Output of a DFT surrogate for possibly hypothetical materials (not simulated directly).

Crystal	Theory	Remark	Static dielectric constant
a-ZrO2-SrO-ZnO (molar ratio 64:20:16)	ML-DFT (r2SCAN)	a learned potential made the glass	19.7
a-B2O3-ZnO-TiO2 (molar ratio 32.5:50.3:17.2)	ML-DFT (r2SCAN)	a learned potential made the glass	9.5
amorphous Ta31Sb14Se55	ML-DFT (r2SCAN)	a learned potential made the glass	19.7
a-As40Sb20Te40	ML-DFT (r2SCAN)	a learned potential made the glass	32.5
a-Mg56Te30Se14	ML-DFT (r2SCAN)	a learned potential made the glass	12.6
amorphous Hf58La30Si12 oxynitride with 46% N	ML-DFT (r2SCAN)	a learned potential made the glass	22.8
amorphous Al64Na13P12B11 oxide	ML-DFT (r2SCAN)	a learned potential made the glass	6.68
a-In2O3-PbO-SiO2 (molar ratio 80.2:12.6:7.2)	ML-DFT (r2SCAN)	a learned potential made the glass	16.4
a-SiO2-La2O3-Al2O3 (molar ratio 81.7:13.6:4.7)	ML-DFT (r2SCAN)	a learned potential made the glass	8.1
a-In2O3-Al2O3-Ga2O3 (molar ratio 60:21:19)	ML-DFT (r2SCAN)	a learned potential made the glass	13.7
a-MgO-La2O3 (molar ratio 80.2:19.8)	ML-DFT (r2SCAN)	a learned potential made the glass	16.8
amorphous Mg56Al44 oxynitride with 50% N	ML-DFT (r2SCAN)	a learned potential made the glass	10.4
amorphous Si47Li27Ta26 oxide	ML-DFT (r2SCAN)	a learned potential made the glass	8.1
amorphous Hf64Nb18Al16Sc2 oxide	ML-DFT (r2SCAN)	a learned potential made the glass	18.5
a-Ga2O3-HfO2 (molar ratio 65.3:34.7)	ML-DFT (r2SCAN)	a learned potential made the glass	12.8
a-SnO2-Ga2O3-WO3 (molar ratio 70.2:19:10.7)	ML-DFT (r2SCAN)	a learned potential made the glass	13.7
a-Sb36Se25Ge24Te15	ML-DFT (r2SCAN)	a learned potential made the glass	31.9
a-In2O3-GeO2-SnO2 (molar ratio 48.1:38.5:13.3)	ML-DFT (r2SCAN)	a learned potential made the glass	14.1
a-Sb48Te41Ge11	ML-DFT (r2SCAN)	a learned potential made the glass	41.8
amorphous As41S31Se28	ML-DFT (r2SCAN)	a learned potential made the glass	9.8
a-SnO2-MgO-ZrO2-ZnO (molar ratio 42:42:10:6)	ML-DFT (r2SCAN)	a learned potential made the glass	14.2
a-SiO2-P2O5-B2O3 (molar ratio 73.4:16.5:10.1)	ML-DFT (r2SCAN)	a learned potential made the glass	4.02
amorphous Ge16As6Te78	ML-DFT (r2SCAN)	a learned potential made the glass	29.1
amorphous Ta71Al29 oxide	ML-DFT (r2SCAN)	a learned potential made the glass	14.2
amorphous C52B29N9Si10 at 2.937 g/cm³	ML-DFT (r2SCAN)	a learned potential made the glass	13.5
amorphous Si50B46Al4 oxide	ML-DFT (r2SCAN)	a learned potential made the glass	3.68
amorphous Sb40S26Se34	ML-DFT (r2SCAN)	a learned potential made the glass	25.7
a-Si0.68Zr0.21Ca0.11O0.89N0.67	ML-DFT (r2SCAN)	a learned potential made the glass	10.5
a-In2O3-Ga2O3-SnO2-ZnO (molar ratio 43.9:31.6:14:10.5)	ML-DFT (r2SCAN)	a learned potential made the glass	14.4
amorphous Al60Si26B14 oxynitride with 43% N	ML-DFT (r2SCAN)	a learned potential made the glass	8.1
amorphous Ga97Bi3 oxynitride with 41% N	ML-DFT (r2SCAN)	a learned potential made the glass	12.9
amorphous Te44Si15Se32S9	ML-DFT (r2SCAN)	a learned potential made the glass	14.8